Rough figures, taken from calculations and perturbed at random

According to approximate HSE06, a F_i interstitial beside a Mg_Hf substitution in monoclinic HfO2 (remark: Mg_Hf–F_i(-1) can rearrange into a lower defect; Mg_Hf–F_i can rearrange into a lower defect) has a transition level for -1/-3 relative to the VBM of 1.89 eV.